## La₃Sn₇/4H-SiC (0001) Schottky contact
ML-DFT (r2SCAN) results
interface energy E_int: 1.52 J/m2

## HfRu/Ga₂AsP (001) Schottky contact
ML-DFT (r2SCAN) results
interface energy E_int: 1.05 J/m2

## NbB₂/AlN (0001̄) Schottky contact
ML-DFT (r2SCAN) results
interface energy E_int: 1.79 J/m2

## VRh/BAs (001) Schottky contact
ML-DFT (r2SCAN) results
interface energy E_int: 0.76 J/m2